Rough figures, taken from calculations and perturbed at random

- ferroelectric orthorhombic HfO2, C at a site normally held by O adjacent to F occupying one O site: approximate HSE06 complex binding energy for total charge -3 0.2 eV
- 4H-SiC, F on C's site next to Ti on Si's site: approximate HSE06 reaction energy gain for F_C(+1) + Ti_Si(0) → F_C–Ti_Si(+1) 0.75 eV
- α-Al2O3, Mg in place of one Al atom paired with a N atom occupying an O site: approximate HSE06 (+2/+1) level measured from the valence band maximum 1.82 eV
- diamond cubic Si, Ge_Si-V_Si pair: approximate HSE06 transition level above valence band (+2/+1) 0.35 eV
- β-Ga2O3, Ca on Ga's site next to Cl on O's site: approximate HSE06 thermodynamic charge transition level (+1/0) from the valence band 0.25 eV